ML-r2SCAN gives B₂GeHf₂(112̄0) [P6̄m2, No. 187] a S adsorption energy (r2SCAN) of -3.0 eV.
ML-RPBE predicts that the (110) surface of ErTa2Al4 [I4/mmm] has a DFT (RPBE) adsorption energy for O* of -2.1 eV.
an ML model of the study of adsorption in HSE06 (starting from r²SCAN's structures) predicts that the (100) surface of Zr3Ti3P2N2 [Pc] has a ΔE_ads(CO) at the HSE06 level of -2.4 eV.
ML-RPBE gives the (112) surface of Co4Pt7 [P-1] a DFT (RPBE) adsorption energy for H* of -0.3 eV.
an ML model of the study of adsorption in HSE06+D4 (starting from r²SCAN's structures) predicts that the (20-1) surface of Sc8RuV7O32 [C2] has a HSE06-D4 adsorption energy of H₂O of -1.1 eV.
ML-r2SCAN gives the (001) surface of TiMo3B2C2 [Amm2] a N adsorption energy (r2SCAN) of -0.6 eV.
an ML model of the study of adsorption in HSE06 (starting from r²SCAN's structures) gives the (110) surface of Ta2O5 [C2/c] an energy of hydrogen adsorption with the Heyd–Scuseria–Ernzerhof (HSE06) functional of 0.9 eV.
an ML model of the study of adsorption in HSE06+D4 (starting from r²SCAN+D4's structures) gives Ni₆Te₂Tl(1 1 0) [Cmmm, No. 65] a HSE06-D4 adsorption energy of CO of -1.9 eV.
ML-r2SCAN gives Mg₃PdPt₂(0 0 1) [Cmmm, No. 65] an O adsorption energy (r2SCAN) of -0.3 eV.
an ML model of the study of adsorption in HSE06 (starting from r²SCAN's structures) gives CoGe₂Hf₂(1 0 0) [P4/mbm, No. 127] an energy of hydrogen adsorption with the Heyd–Scuseria–Ernzerhof (HSE06) functional of -1.1 eV.
ML-RPBE predicts that Mo₄Nb(011̄2) [R3̄m, No. 166] has a DFT (RPBE) adsorption energy for N* of -1.6 eV.
ML-RPBE predicts that AgSc₂Si₄Y(0 0 1) [Fdd2, No. 43] has a DFT (RPBE) adsorption energy for N* of -0.8 eV.
ML-r2SCAN predicts that O₇Tl₂W₂(2 1 1) [Fd3̄m, No. 227] has a ΔE_OH* (r2SCAN) of 0.2 eV.
an ML model of the study of adsorption in HSE06 (starting from r²SCAN's structures) predicts that the (11-22) surface of La3Co10P8Ru6 [P-6m2] has an energy of oxygen adsorption with the Heyd–Scuseria–Ernzerhof (HSE06) functional of -1.1 eV.
ML-RPBE predicts that GeN₂Ti₃(101̄0) [P6₃/mmc, No. 194] has a DFT (RPBE) adsorption energy for H* of 0.0 eV.
ML-RPBE predicts that the (10-13) surface of Ni3Sn8Sb10Os [P-3m1] has a DFT (RPBE) adsorption energy for H* of -0.2 eV.
ML-RPBE gives Ag₂Cu₃Sn₃(0 1 0) [Cmcm, No. 63] a RPBE adsorption energy of OH of 0.3 eV.
ML-RPBE predicts that HfTe₂(112̄0) [P3̄m1, No. 164] has a DFT (RPBE) adsorption energy for N* of 0.5 eV.
ML-r2SCAN gives InIr₃(1 1 1) [Pm3̄m, No. 221] a H adsorption energy (r2SCAN) of -0.7 eV.
ML-r2SCAN gives Hf₂NNi(1 0 1̄) [P2₁/m, No. 11] a ΔE_NH₃* (r2SCAN) of -1.1 eV.
ML-RPBE gives Bi₆In₅(1 2 1) [Immm, No. 71] a DFT (RPBE) adsorption energy for H* of 0.5 eV.
an ML model of the study of adsorption in HSE06 (starting from r²SCAN+rVV10's structures) predicts that MoRe₂(0 1 0) [Cmcm, No. 63] has an energy of oxygen adsorption with the Heyd–Scuseria–Ernzerhof (HSE06) functional of -1.2 eV.
an ML model of the study of adsorption in HSE06 (starting from r²SCAN's structures) predicts that the (10-14) surface of LaAuO2 [P63/mmc] has a ΔE_ads(H₂O) at the HSE06 level of -0.8 eV.
an ML model of the study of adsorption in HSE06+D4 (starting from r²SCAN's structures) predicts that the (001) surface of CrIrPt2 [P4mm] has a HSE06-D4 adsorption energy of OH of 0.6 eV.
an ML model of the study of adsorption in HSE06 (starting from r²SCAN's structures) predicts that the (010) surface of PaPt5Cu7 [Imm2] has a ΔE_ads(COOH) at the HSE06 level of -1.3 eV.
an ML model of the study of adsorption in HSE06 (starting from r²SCAN's structures) gives Hf₂OZr(0 1 0) [Cmmm, No. 65] a ΔE_ads(CO) at the HSE06 level of -3.2 eV.
an ML model of the study of adsorption in HSE06+D4 (starting from r²SCAN's structures) predicts that the (104) surface of Zn3Pt4Au [P4/mmm] has an adsorption energy of hydrogen from HSE06 with the D4 dispersion correction of -0.7 eV.
ML-RPBE predicts that GaNi₂Sc₂(1 0 0) [P4/mbm, No. 127] has a DFT (RPBE) adsorption energy for O* of -2.1 eV.
an ML model of the study of adsorption in HSE06+D4 (starting from r²SCAN's structures) predicts that HfNNb(2 0 1) [P4/nmm, No. 129] has an adsorption energy of hydrogen from HSE06 with the D4 dispersion correction of -1.3 eV.
ML-RPBE gives Mo₂Si₃Y₇(112̄0) [P3̄m1, No. 164] a DFT (RPBE) adsorption energy for N* of -2.3 eV.
an ML model of the study of adsorption in HSE06+D4 (starting from r²SCAN's structures) gives the (201) surface of Mn5Pd4Au [P4/mmm] a HSE06-D4 adsorption energy of NH₃ of -1.0 eV.
ML-r2SCAN predicts that Te₂Ti₉(1 1 0) [Pbam, No. 55] has a H adsorption energy (r2SCAN) of -1.3 eV.